Estimated by a model fitted to DFT

Within surrogate r2SCAN+rVV10, α-Pa(101) on a hexagonal La(0001) substrate is found to have a work of separation of 2.4 J m⁻². tetragonal CrO2(100) on a cubic InAs(110) substrate was studied in surrogate r2SCAN+rVV10 (remark: this method failed a lab check: work of separation), where its work of separation equals 1.25 J m⁻². cubic ZrC(100) on a tetragonal Ni2B(101) substrate was studied in surrogate r2SCAN+rVV10, where its work of separation equals 3.5 J m⁻². Within surrogate r2SCAN+rVV10, orthorhombic TiSi(001) on a cubic PbTe(110) substrate (remark: this method failed a lab check: work of separation) is found to have a work of separation of 1.21 J m⁻². P63/m PrBr3(10-10) on P6322 BaAl2O4(0001) was studied in surrogate r2SCAN+rVV10, where its work of separation equals 0.41 J m⁻². Sb(0001) on GaN(10−10) (wurtzite structure) was studied in surrogate r2SCAN+rVV10 (remark: this method failed its lab check), where its work of separation equals 0.58 J m⁻². hexagonal WC(10-10) on a cubic YB6(111) substrate was studied in surrogate r2SCAN+rVV10, where its work of separation equals 3.38 J m⁻². cubic RuAl(110) on a monoclinic Al2O3(100) substrate was studied in surrogate r2SCAN+rVV10 (remark: this method failed a lab check: work of separation), where its work of separation equals 0.85 J m⁻². Within surrogate r2SCAN+rVV10, cubic Nb3Ge(110) on a hexagonal TaB2(10-11) substrate is found to have a work of separation of 4.31 J m⁻². rock-salt TbTe(100) on a trigonal HfS2(0001) substrate was studied in surrogate r2SCAN+rVV10 (remark: this method failed a lab check: work of separation), where its work of separation equals 0.72 J m⁻². Within surrogate r2SCAN+rVV10, hexagonal HfB2(0001) on a β-PbF2(111) substrate (remark: this method failed a lab check: work of separation) is found to have a work of separation of 2.32 J m⁻². Within surrogate r2SCAN+rVV10, Ce(111)/YF3(001) (β-YF3 type) (remark: this method failed a lab check: a work of adhesion's change between two substrates) is found to have a work of separation of 1.2 J m⁻². orthorhombic ThS2(001) on a tetragonal AgYTe2(101) substrate was studied in surrogate r2SCAN+rVV10, where its work of separation equals 1.08 J m⁻². Ca(111)/YSi(010) (CrB type) was studied in surrogate r2SCAN+rVV10 (remark: this method has passed no lab check, and failed one on pairs that react), where its work of separation equals 1.21 J m⁻². Within surrogate r2SCAN+rVV10, Pnma YCuS2(001) on R-3c Al6Ge5(11-20) is found to have a work of separation of 0.76 J m⁻². Within surrogate r2SCAN+rVV10, C15 NdMg2(100) on a tetragonal Sr2TiO4(001) substrate (remark: this method failed a lab check: work of separation) is found to have a work of separation of 1.45 J m⁻². Within surrogate r2SCAN+rVV10, P63/mmc Ta2GaC(0001) on Fd-3m LaRu2(100) is found to have a work of separation of 4.34 J m⁻². α-Ti3SiC2(0001) on a hexagonal Hf(10-10) substrate was studied in surrogate r2SCAN+rVV10, where its work of separation equals 4.67 J m⁻². Within surrogate r2SCAN+rVV10, P4/mmm TaRu(101) on Pm-3m YMg(110) is found to have a work of separation of 3.19 J m⁻². Within surrogate r2SCAN+rVV10, rock-salt KI(100) on a cubic SrS(100) substrate is found to have a work of separation of 0.24 J m⁻². Pm-3m CoAl(100) on P42/n Zr3Ge(100) was studied in surrogate r2SCAN+rVV10, where its work of separation equals 5.2 J m⁻². Within surrogate r2SCAN+rVV10, body-centered tetragonal In(001) on a cubic C(100) substrate (remark: this method failed a lab check: work of separation) is found to have a work of separation of 3.11 J m⁻². Within surrogate r2SCAN+rVV10, cubic Co2MnGa(110) on a tetragonal SrNb4O6(001) substrate is found to have a work of separation of 1.78 J m⁻². Within surrogate r2SCAN+rVV10, Rh(001)/ZrSi2(001) (C49 type) (remark: this method has passed no lab check, and failed one on pairs that react) is found to have a work of separation of 4.83 J m⁻². orthorhombic HfSi2(010) on a C49 ZrSi2(001) substrate was studied in surrogate r2SCAN+rVV10, where its work of separation equals 2.94 J m⁻². orthorhombic PdS2(001) on an orthorhombic BaAu2P4(001) substrate was studied in surrogate r2SCAN+rVV10, where its work of separation equals 0.45 J m⁻². Within surrogate r2SCAN+rVV10, orthorhombic MoP2(111) on a fcc Ac(110) substrate is found to have a work of separation of 2.33 J m⁻². P4/nmm HfSiS(001) on Pnma SrRuO3(010) was studied in surrogate r2SCAN+rVV10, where its work of separation equals 0.75 J m⁻². Within surrogate r2SCAN+rVV10, cubic V3Si(111) on a rhombohedral Al4C3(0001) substrate (remark: this method failed a lab check: work of separation) is found to have a work of separation of 2.85 J m⁻². Within surrogate r2SCAN+rVV10, Pm-3m Pd3Sn(100) on Fm-3m SrF2(110) (remark: this method failed a lab check: work of separation) is found to have a work of separation of 0.55 J m⁻². Within surrogate r2SCAN+rVV10, F-43m SiC(100) on P4mm PbTiO3(210) is found to have a work of separation of 3.78 J m⁻². Within surrogate r2SCAN+rVV10, hexagonal Cr2AlC(0001) on a tetragonal V3B2(110) substrate is found to have a work of separation of 5.76 J m⁻².